Approximate values from a learned model:

1. Nb2PdIn [P4/mmm]: ML-r2SCAN meta-GGA SOC-corrected formation energy -0.22 eV per atom
2. In2GaTe4Br [C2]: ML-r2SCAN+rVV10 shifted to the HSE06 gap optical birefringence at 589 nm 0.29
3. non-crystalline SiO2–P2O5–SrO (65.1 mol% SiO2, 14.3 mol% P2O5, 20.6 mol% SrO): ML-r2SCAN with HSE06's shift (remark: a learned potential made the glass; this method failed a lab check) n(633 nm) 1.526
4. Ba2YHO3 [P4/nmm]: ML-DFT-LDA Young's modulus (Y) 97 GPa
5. Al10Ag10Se3S15O2 [P63/m], temperature: 300 K: ML-r2SCAN+rVV10 κ_ph with boundary scattering for 100 nm grains 0.58 W/(m K)
6. SrTiV2O8 [C2/m]: ML-r2SCAN meta-GGA electronic polarisability 21.2 Å³ per formula unit
7. C5H15Cl2NAsV [P-1]: ML-r2SCAN+rVV10 shifted to the HSE06 gap direct absorption coefficient at 589 nm 0.0 per μm
8. TiMo2Pt [P2/m]: ML-r2SCAN meta-GGA product of resistivity and electron mean free path along the least favourable axis 15.6 ×10⁻¹⁶ Ω m²
9. Au2SiS3 [P-1]: ML-r2SCAN meta-GGA r2SCAN gap without SOC 1.64 eV
10. CsRbScSe3 [C2/m], temperature: 300 K: ML-r2SCAN+rVV10 median mean free path Λ of thermal energy carriers 7.4 nm
11. LaAlZn2Pd14Pt [C2]: ML-r2SCAN meta-GGA smallest intraband plasma frequency 2.43 eV
12. non-crystalline Ni37Si63 (at.%, ρ = 2.449 g/cm³): ML-r2SCAN with HSE06's shift (remark: a learned potential made the glass; this method failed a lab check) n(633 nm) 3.24